Estimates, from a fitted model

Columns: ML-estimated resistivity [μΩ cm]; ML-estimated highest Raman-active frequency [cm⁻¹]; ML-estimated energy of formation [eV/atom]; ML-estimated atomic volume [Å³ per atom]
CePtPd3.38Zn0.62: 37, 227, -0.70, 17.0
EuNi4P2: 90, 388, -0.8, 13.7
TiBPt: 90, 645, -0.9, 12.1
tetragonal Rh8Te (I4/mmm): 19, 253, -0.06, 14.8
R-3m PrMgAl2: 44, 323, -0.40, 22
RbOs2S2: 130, 428, -0.53, 21
YMn3C3: 160, 811, -0.28, 11.2
FeCoGeIr: 33, 243, -0.19, 12.9
PrGa2Co: 110, 254, -0.57, 18.9
WSb2: 120, 233, 0.06, 22
LuPt2B2C: 90, 1281, -0.59, 12.5
La11Pd4Sn9: 200, 174, -0.9, 29
ZrTaTiNbN4: 49, 655, -1.6, 10.7
Pd3Rh: 11, 216, 0.04, 14.5
Zr2InSi: 37, 373, -0.74, 20
CuFe2S4: 695, 384, -0.53, 16.4
SrFe2As1.14P0.86: 200, 356, -0.72, 17.9
WPd: 20, 217, -0.02, 15.0
Yb3Al4Ge6: 59, 322, -0.49, 20
RhFe2Pd: 16, 245, -0.15, 13.6
Sm5GeB2: 180, 398, -0.49, 24
CeNa: 37, 143, 0.11, 39
SrZrSn4: 79, 184, -0.55, 26
Nd2Ta9Si10Ni17: 120, 410, -0.58, 13.8